Machine-learning estimates, not calculations

P63/mmc Er(10-10) on P-3m1 TiTe2(0001) by ML-predicted r2SCAN+rVV10 => interfacial work of separation 2 J/m^2
TiAl3(112)/Nb3Te(100) stack by ML-predicted r2SCAN+rVV10 => interfacial work of separation 3.5 J/m^2
ZrO2(210) (polar orthorhombic hafnia structure)–Ce(001) interface by ML-predicted r2SCAN+rVV10 (remark: this method failed a lab check: a work of adhesion's change between two substrates) => interfacial work of separation 1.9 J/m^2
Ta2C(0001)/Ag2ZnSiS4(010) stack by ML-predicted r2SCAN+rVV10 (remark: this method failed a lab check: work of separation) => interfacial work of separation 2.3 J/m^2
P63mc MgTe(10-10) on P-3m1 CaCd2P2(10-11) by ML-predicted r2SCAN+rVV10 => interfacial work of separation 0.6 J/m^2
Pd2Si(0001)/Nb3Sn(111) stack by ML-predicted r2SCAN+rVV10 => interfacial work of separation 3.8 J/m^2
HfIr3(111)/AcH2(111) stack by ML-predicted r2SCAN+rVV10 => interfacial work of separation 2.8 J/m^2
WO2(100) (tugarinovite type)–Ir(001) interface by ML-predicted r2SCAN+rVV10 (remark: this method has passed no lab check, and failed one on pairs that react) => interfacial work of separation 2.5 J/m^2
P4/mmm MnPt(110) on Fm-3m MgSe(100) by ML-predicted r2SCAN+rVV10 (remark: this method failed a lab check: work of separation) => interfacial work of separation 1.2 J/m^2
ScSb(100)/Pb(111) stack by ML-predicted r2SCAN+rVV10 => interfacial work of separation 0.8 J/m^2
V2GaC(0001)/hexagonal MoS2(0001) stack by ML-predicted r2SCAN+rVV10 (remark: this method failed a lab check: work of separation) => interfacial work of separation 2.1 J/m^2
NbIr3(111)/CuAl2(211) stack by ML-predicted r2SCAN+rVV10 => interfacial work of separation 4.5 J/m^2
Cu(111)/CaZn2As2(0001) stack by ML-predicted r2SCAN+rVV10 (remark: this method failed a lab check: work of separation) => interfacial work of separation 1.6 J/m^2
Ba3P4(100)/LuNiSb(110) stack by ML-predicted r2SCAN+rVV10 => interfacial work of separation 1.6 J/m^2
Ra(100)/PrCd(100) stack by ML-predicted r2SCAN+rVV10 => interfacial work of separation 1.2 J/m^2
PaAs2(001)/MnPd(001) stack by ML-predicted r2SCAN+rVV10 => interfacial work of separation 3.5 J/m^2